Machine-learning estimates for known or invented materials:

We ran ML-r2SCAN with HSE06's shift on niobium tantalum oxide glass (Nb0.61Ta0.39O2.5) (remark: a learned potential made the glass; this method failed a lab check) and found that its predicted E_Tauc is 4.24 eV.

We ran ML-r2SCAN with HSE06's shift on tantalum yttrium silicon zirconium oxide glass (Y/(Ta+Y+Si+Zr) = 0.31, Si/(Ta+Y+Si+Zr) = 0.24, Zr/(Ta+Y+Si+Zr) = 0.08) (remark: a learned potential made the glass; this method failed a lab check) and found that its predicted E_Tauc is 5.10 eV.

We ran ML-r2SCAN with HSE06's shift on magnesium potassium oxide glass (K/(Mg+K) = 0.3) (remark: a learned potential made the glass; this method failed a lab check) and found that its predicted E_Tauc is 3.79 eV.

We ran ML-r2SCAN with HSE06's shift on lanthanum titanium oxide glass (La0.91Ti0.09O1.545) (remark: a learned potential made the glass; this method failed a lab check) and found that its predicted E_Tauc is 4.71 eV.

We ran ML-r2SCAN with HSE06's shift on zinc scandium titanium oxide glass (Zn0.78Sc0.14Ti0.08O1.15) (remark: a learned potential made the glass; this method failed a lab check) and found that its predicted E_Tauc is 3.04 eV.

We ran ML-r2SCAN with HSE06's shift on AlBaTaON glass (14.9 at.% Al, 14.5 at.% Ba, 13.2 at.% Ta, 32.7 at.% O and 24.7 at.% N) (remark: a learned potential made the glass; this method failed a lab check) and found that its predicted E_Tauc is 3.58 eV.

We ran ML-r2SCAN with HSE06's shift on sodium hafnium zirconium aluminum oxide glass (Hf/(Na+Hf+Zr+Al) = 0.29, Zr/(Na+Hf+Zr+Al) = 0.27, Al/(Na+Hf+Zr+Al) = 0.1) (remark: a learned potential made the glass; this method failed a lab check) and found that its predicted E_Tauc is 5.40 eV.

When Te-Ge-Si-Ga glass (18 at.% Ge, 11 at.% Si and 7 at.% Ga, balance Te) is calculated with ML-r2SCAN with HSE06's shift (remark: a learned potential made the glass; this method failed a lab check), the predicted E_Tauc is 0.72 eV.

When HfZrBON glass (21.3 at.% Hf, 14.9 at.% Zr, 1.9 at.% B, 35.3 at.% O and 26.6 at.% N) is calculated with ML-r2SCAN with HSE06's shift (remark: a learned potential made the glass; this method failed a lab check), the predicted E_Tauc is 3.24 eV.

When Ti-Ge-S-Se glass (24 at.% Ge, 20 at.% S and 19 at.% Se, balance Ti) is calculated with ML-r2SCAN with HSE06's shift (remark: a learned potential made the glass; this method failed a lab check), the predicted E_Tauc is 1.94 eV.

We ran ML-r2SCAN with HSE06's shift on amorphous Al87Pd13 oxide (remark: a learned potential made the glass; this method failed a lab check) and found that its predicted E_Tauc is 4.03 eV.

We ran ML-r2SCAN with HSE06's shift on Se-Ge-Al-As glass (28 at.% Ge, 15 at.% Al and 11 at.% As, balance Se) (remark: a learned potential made the glass; this method failed a lab check) and found that its predicted E_Tauc is 1.25 eV.

When YHfWON glass (18.1 at.% Y, 13.2 at.% Hf, 6.4 at.% W, 41.1 at.% O and 21.2 at.% N) is calculated with ML-r2SCAN with HSE06's shift (remark: a learned potential made the glass; this method failed a lab check), the predicted E_Tauc is 3.39 eV.

We ran ML-r2SCAN with HSE06's shift on aluminum tin lanthanum oxide glass (Sn/(Al+Sn+La) = 0.33, La/(Al+Sn+La) = 0.22) (remark: a learned potential made the glass; this method failed a lab check) and found that its predicted E_Tauc is 4.04 eV.

We ran ML-r2SCAN with HSE06's shift on amorphous Zn72Al19Ta9 oxide (remark: a learned potential made the glass; this method failed a lab check) and found that its predicted E_Tauc is 3.23 eV.

When lanthanum zirconium oxide glass (Zr/(La+Zr) = 0.27) is calculated with ML-r2SCAN with HSE06's shift (remark: a learned potential made the glass; this method failed a lab check), the predicted E_Tauc is 5.09 eV.